Estimated by a model fitted to DFT

Compound & Method & Remark & Work of separation W$_{sep}$ [J/m^2] \\
\hline
CrB-type tantalum monoboride (111)/tetragonal Cu$_{2}$HgSiTe$_{4}$ (001) & ML-r2SCAN+rVV10 & this method failed a lab check: work of separation & 1.79 \\